Estimates for ideal, clean interfaces

We ran ML-estimated r2SCAN+rVV10 on cubic LaMg$_2$(110)/fcc Rh(110) and found that its work of separation is 4.15 J/m².
We ran ML-estimated r2SCAN+rVV10 on I41md NbP(001) on P4/nmm SnO(001) (remark: this method failed a lab check: work of separation) and found that its work of separation is 1.71 J/m².
We ran ML-estimated r2SCAN+rVV10 on fcc Pt(110)/trigonal Pd$_3$P$_2$S$_8$(0001) (remark: this method failed a lab check: work of separation) and found that its work of separation is 1.05 J/m².
We ran ML-estimated r2SCAN+rVV10 on hexagonal NbAu$_2$(10$\bar{1}$1)/fcc Au(110) and found that its work of separation is 2.7 J/m².
We ran ML-estimated r2SCAN+rVV10 on trigonal IrGe$_4$(10$\bar{1}$1)/cubic TaC(100) and found that its work of separation is 1.87 J/m².
When antifluorite Li$_2$O(111)/tetragonal Rb$_2$HgO$_2$(001) is calculated with ML-estimated r2SCAN+rVV10, the work of separation is 0.29 J/m².
When cubic Ar(110)/zinc-blende ZnTe(110) is calculated with ML-estimated r2SCAN+rVV10, the work of separation is 0.12 J/m².
When hexagonal Ti$_3$Se$_4$(10$\bar{1}$0)/orthorhombic Si$_2$N$_2$O(100) is calculated with ML-estimated r2SCAN+rVV10 (remark: this method failed a lab check: work of separation), the work of separation is 1.79 J/m².
We ran ML-estimated r2SCAN+rVV10 on orthorhombic Ca$_2$Si(001)/tetragonal PbTiO$_3$(100) and found that its work of separation is 2.05 J/m².
When L12 VIr$_3$(110)/rutile RuO$_2$(110) is calculated with ML-estimated r2SCAN+rVV10, the work of separation is 3.33 J/m².
We ran ML-estimated r2SCAN+rVV10 on α2-Ti$_3$Al(0001)/monoclinic Nb$_2$O$_5$(100) (remark: this method failed a lab check: work of separation) and found that its work of separation is 3.78 J/m².
When trigonal Sc$_2$C(01$\bar{1}$1)/cubic SrTiO$_3$(110) is calculated with ML-estimated r2SCAN+rVV10 (remark: this method failed a lab check: work of separation), the work of separation is 2.07 J/m².
We ran ML-estimated r2SCAN+rVV10 on NaCl-type ThSe(100)/cubic CaS(100) (remark: this method failed a lab check: work of separation) and found that its work of separation is 1.01 J/m².
We ran ML-estimated r2SCAN+rVV10 on cubic Nb$_3$Pt(111)/cubic Ir(111) and found that its work of separation is 5.08 J/m².
When Fd-3m ZrMo2(111) on Pnma SnSe(100) is calculated with ML-estimated r2SCAN+rVV10 (remark: this method failed a lab check: work of separation), the work of separation is 2.97 J/m².
We ran ML-estimated r2SCAN+rVV10 on orthorhombic Ni$_2$Ge(100)/α-Li$_3$N(10$\bar{1}$0) (remark: this method failed a lab check: work of separation) and found that its work of separation is 1.71 J/m².